Surrogate-model predictions

Compound	Symmetry	Case	Method	Result
bixbyite indium(III) oxide	Ia-3	Ga_In–Cu_i center	ML-estimated HSE06	binding energy Eb for neutral defects (energy cost of separating the pair) 0.39 eV
low quartz (silicon dioxide)	-	Ga_Si–Sn_Si center	ML-estimated HSE06	binding energy Eb for p-type limit, EF = Ev (energy cost of separating the pair) 0.17 eV
cubic Sc2O3	Ia-3	Al on Sc's site next to interstitial Cr	ML-HSE06	binding energy Eb for neutral defects (energy cost of separating the pair) 0.6 eV
wurtzite beryllia	-	Ba_Be–Ni_Be center	ML-estimated HSE06	binding energy Eb for Ba_Be^0 + Ni_Be^0 -> (Ba_Be-Ni_Be)^0 (energy cost of separating the pair) 0.36 eV
monoclinic zirconium dioxide	P2_1/c	Cl_O–Sn_Zr center	surrogate HSE06	binding energy Eb for Fermi level at the host's own trapped hole's level (energy cost of separating the pair) 0.14 eV
c-boron nitride	-	Ge_B–Li_B center	ML-HSE06	binding energy Eb for neutral defects (energy cost of separating the pair) 5.7 eV
gallium(III) nitride	-	Na_Ga–F_i center	ML-HSE06	binding energy Eb for EF = Ev + Eg/2 (energy cost of separating the pair) 0.27 eV
monoclinic hafnia	P2_1/c	Lu_Hf–N_i center	estimated HSE06	binding energy Eb for Lu_Hf^- + N_i^+ -> (Lu_Hf-N_i)^0 (energy cost of separating the pair) 0.55 eV